Task: estimate the ML model of the study of a defect (r2SCAN+rVV10, against HSE06's band edges, with one trapped carrier's self-interaction removed) result for Sn substituting for S in Ag$_{2}$AlLuSe$_{2}$S$_{2}$ (#5) (remark: further charges may be stable).
Answer: energy of formation of the defect with the Fermi energy at the gap centre, in the growth limit that favours it 2.94 eV

Q: What does ML-r2SCAN+rVV10 give for Ta$_{3}$In$_{2}$Pd$_{4}$Co$_{2}$Ti$_{2}$Sc$_{3}$ (#119)?
A: The predicted bandgap is 0.00 eV.

Task: estimate the ML-r2SCAN meta-GGA result for Ag4IrPd3 (I4/mmm).
Answer: predicted bandgap 0.00 eV

Q: What does ML-r2SCAN+rVV10 give for CuKRbP (#190)?
A: The ΔE$_{f}$ is -0.34 eV/atom.

Q: What does ML-HSE06 hybrid DFT give for the (010) surface of Ga2RuO7 (P21/c) (from the bulk band edges)?
A: The E$_{vac}$ − E$_{VBM}$ is 8.27 eV.

Task: estimate the ML-r2SCAN+rVV10 with HSE06 band edges result for the α-MoGe$_{2}$(100)/cubic C(111) interface (remark: this method failed a lab check).
Answer: electron barrier height 4.23 eV

Q: What does ML-r2SCAN with HSE06 band edges give for Cl substituting for S in VCu$_{3}$S$_{4}$ (#215) (under the most favorable growth conditions for the defect) (remark: further charges may be stable)?
A: The formation energy with the Fermi level at midgap is 1.07 eV.

Q: What does ML-HSE06 hybrid DFT give for amorphous Si$_{0.85}$La$_{0.15}$O$_{1.93}$ (remark: a learned potential made the glass)?
A: The predicted gap with tail states is 5.90 eV.

Task: estimate the ML-HSE06 hybrid DFT result for the (001) surface of BaNbO3 (C2/m) (from the bulk band edges).
Answer: E$_{vac}$ − E$_{VBM}$ 2.65 eV

Task: estimate the ML-r2SCAN meta-GGA result for a dilute V impurity in Mo.
Answer: ΔH$_{sol}$ (elemental solute reference) -0.51 eV

Task: estimate the ML-HSE06+SOC result for the In$_{0.4375}$Al$_{0.3125}$Ga$_{0.25}$P/Al$_{x}$Ga$_{1-x}$Sb (x = 0.5) heterojunction grown on InP(001) (remark: this method failed a lab check).
Answer: conduction band offset (Al$_{0.5}$Ga$_{0.5}$Sb relative to In$_{0.4375}$Al$_{0.3125}$Ga$_{0.25}$P) 0.29 eV

Task: estimate the ML-r2SCAN meta-GGA result for In$_{16}$Pt$_{9}$Sr$_{2}$ (#71).
Answer: bare plasma frequency ω$_{pl}$ 4.07 eV

Q: What does ML-r2SCAN meta-GGA give for ZnO(0001) covered by RhIn?
A: The specific interfacial energy is 1.28 J m-2.

Task: estimate the ML-r2SCAN meta-GGA result for O-terminated diamond(001) covered by TiSi$_{2}$.
Answer: specific interfacial energy -3.87 J m-2

Task: estimate the ML-r2SCAN+U and HSE06 result for FeSi3Bi5H12W2O6 (Cc).
Answer: static k value 16.0

Task: estimate the ML-r2SCAN+rVV10 with HSE06 band edges result for S on the Ga site in GaBiS$_{3}$ (#36) (remark: further charges may be stable).
Answer: trap level E$_{t}$ − E$_{v}$ (0/-) 0.99 eV

Task: estimate the ML-r2SCAN with HSE06 band edges result for As on the Cs site in CsAsS$_{6}$ (#31) (remark: further charges may be stable).
Answer: trap level E$_{t}$ − E$_{v}$ (0/-) 2.16 eV

Task: estimate the ML-r2SCAN meta-GGA result for crystalline Nb₃PbN₄/a-Al₂O₃, with 7 O/nm² at the interface (remark: a learned potential made the glass; this method failed a lab check).
Answer: Φ$_{m}$,eff 5.62 eV

Task: estimate the ML-r2SCAN meta-GGA result for the (151) surface of Rh4SbTe3 (Cmcm).
Answer: surface energy per unit area 0.63 J m-2

Task: estimate the ML-r2SCAN on a learned potential's paths result for Ti migration by the vacancy mechanism in Fe2Ti3W(PO4)6 (C222) (charge: 2, path: the easiest).
Answer: barrier height for migration 2.22 eV

Task: estimate the ML-r2SCAN meta-GGA result for Si/Sn site exchange in SnMg$_{2}$SiAs$_{4}$ (#82) (charge: 0).
Answer: site-exchange energy for two neighboring atoms 0.11 eV

Q: What does ML-HSE06+SOC give for the Zn$_{0.25}$Mg$_{0.75}$S$_{0.4375}$Te$_{0.5625}$/Al$_{x}$Ga$_{1-x}$Sb (x = 0.9375) heterojunction grown on ZnTe(001) (remark: this method failed a lab check)?
A: The valence band offset (Zn$_{0.25}$Mg$_{0.75}$S$_{0.4375}$Te$_{0.5625}$ relative to Al$_{0.9375}$Ga$_{0.0625}$Sb) is -1.34 eV.

Task: estimate the ML-r2SCAN meta-GGA result for Ge(001) covered by NiSb.
Answer: specific interfacial energy 0.80 J m-2

Q: What does ML-DD-r2SCANH with spin-orbit coupling give for Zn$_{2}$BaSN (#4)?
A: The predicted bandgap is 1.31 eV.

Task: estimate the ML-HSE06 hybrid DFT result for UInKCl$_{6}$ (#44).
Answer: predicted bandgap 2.67 eV

Q: What does ML-r2SCAN meta-GGA give for Pd$_{6}$As$_{2}$Se (#12)?
A: The bare plasma frequency ω$_{pl}$ is 3.83 eV.

Task: estimate the ML-r2SCAN meta-GGA result for Mg14ZnGa (Amm2).
Answer: shear modulus G 20.6 GPa

Q: What does ML-r2SCAN+U+rVV10 give for cubic V$_{2}$ZrO$_{7}$ (#205)?
A: The static k value is 17.0.

Q: What does ML-DD-RSH-CAM give for a vacant As site in AlLuAs$_{2}$ (#122) (remark: further charges may be stable)?
A: The trap level E$_{t}$ − E$_{v}$ (+/0) is 1.24 eV.

Q: What does ML-HSE06+SOC give for the InAs/AlP heterojunction grown on InP(001) (remark: this method failed a lab check)?
A: The valence band offset (InAs relative to AlP) is 0.76 eV.

Task: estimate the ML-HSE06 hybrid DFT result for an AlFeGd$_{3}$S$_{7}$(10-13) slab (#173) (from the bulk band edges).
Answer: E$_{vac}$ − E$_{VBM}$ 5.85 eV

Task: estimate the ML-r2SCANh result for Cd$_{2}$Ba$_{3}$Si$_{10}$B$_{10}$O$_{40}$ (#2).
Answer: predicted bandgap 6.34 eV